Machine-learning estimates, not calculations

With ML-DFT-HSE06, we obtain for the C_O–W_Hf center in monoclinic HfO2 a binding energy (positive if they attract) (Fermi level at the conduction band's bottom) of -0.35 eV.